# Predictions of a model fitted to DFT for materials that may not exist (not simulated directly)

According to ML-r²SCAN, NiGe on H-terminated diamond(111) has an interfacial energy per unit area (γ_int) of 0.4 J m⁻².
According to ML-r²SCAN, the Yb3Ge5/zinc oxide (10-10) metal-semiconductor junction has an interfacial energy per unit area (γ_int) of -1.6 J m⁻².